Machine-learning estimates, not calculations

CsCl-type ErMg(110) deposited on cubic BAs(110) by estimated r2SCAN+rVV10 (remark: this method failed a lab check: work of separation) => work per unit area to separate the interface into two free surfaces 2.63 J m⁻²
rhombohedral RbErO2(0001) deposited on cubic SnF3(111) by estimated r2SCAN+rVV10 => work per unit area to separate the interface into two free surfaces 0.82 J m⁻²
Cu3Au-type NbIr3(100) deposited on cubic LiBr(110) by estimated r2SCAN+rVV10 (remark: this method failed a lab check: work of separation) => work per unit area to separate the interface into two free surfaces 0.88 J m⁻²
P63/mcm Hf5Ge3(10-11) on Pm-3m CoAl(110) by estimated r2SCAN+rVV10 => work per unit area to separate the interface into two free surfaces 3.32 J m⁻²
tetragonal Ta2Se(001) deposited on rhombohedral LaCuO2(11-20) by estimated r2SCAN+rVV10 (remark: this method failed a lab check: work of separation) => work per unit area to separate the interface into two free surfaces 0.45 J m⁻²
Al3Sc(111)/scheelite-structured PbWO4(101) interface by estimated r2SCAN+rVV10 (remark: this method failed a lab check: a work of adhesion's change between two substrates) => reversible work per unit area to separate the interface into two free surfaces 0.74 J m⁻²
rhombohedral perovskite LaCuO3(01-12) deposited on cubic TbHg(100) by estimated r2SCAN+rVV10 => work per unit area to separate the interface into two free surfaces 7.06 J m⁻²
face-centered cubic Pd(111) deposited on hexagonal BeO(0001)B by estimated r2SCAN+rVV10 (remark: this method failed a lab check: work of separation) => work per unit area to separate the interface into two free surfaces 1.39 J m⁻²
I41/amd Mo2N(101) on P63/mmc PtSn(10-10) by estimated r2SCAN+rVV10 => work per unit area to separate the interface into two free surfaces 3.13 J m⁻²
orthorhombic LaRh(010) deposited on tetragonal TiGa3(112) by estimated r2SCAN+rVV10 => work per unit area to separate the interface into two free surfaces 1.97 J m⁻²
P6/mmm YCu5(10-10) on I4/m Zr5Te4(110) by estimated r2SCAN+rVV10 => work per unit area to separate the interface into two free surfaces 1.61 J m⁻²
orthorhombic RuGa2(001) deposited on rhombohedral BaSiF6(11-20) by estimated r2SCAN+rVV10 => work per unit area to separate the interface into two free surfaces 0.54 J m⁻²
cubic LuPd(110) deposited on trigonal Li2ZrF6(10-10) by estimated r2SCAN+rVV10 (remark: this method failed a lab check: work of separation) => work per unit area to separate the interface into two free surfaces 0.84 J m⁻²
hexagonal Hf5Ge3(10-10) deposited on tetragonal CaHCl(001) by estimated r2SCAN+rVV10 (remark: this method failed a lab check: work of separation) => work per unit area to separate the interface into two free surfaces 0.61 J m⁻²
pyrite-type PdSb2(100) deposited on hexagonal Re(10-10) by estimated r2SCAN+rVV10 => work per unit area to separate the interface into two free surfaces 2.66 J m⁻²
cubic ThN(111) deposited on α-Al(100) by estimated r2SCAN+rVV10 => work per unit area to separate the interface into two free surfaces 2.73 J m⁻²